Surrogate-model predictions for materials that may not exist:

At the ML-r2SCAN with HSE06 band edges level, V_O in Ca2MgC6O6N6 [R-3, no. 148] (remark: further charges may be stable) shows a transition level above valence band (0/-1) of 5.11 eV.
At the ML-r2SCAN+U level, AgGaV2O7 [P-1] shows an energy of formation of -2.04 eV/atom.
At the ML-r2SCAN+rVV10 with HSE06 band edges level, Pm-3m NiAl(110) on C2221 Y3TaO7(110) (remark: this method failed a lab check) shows an electron barrier of 1.19 eV.
At the ML-HSE level, La2MgZrO6 [R-3] shows a predicted band gap of 5.99 eV.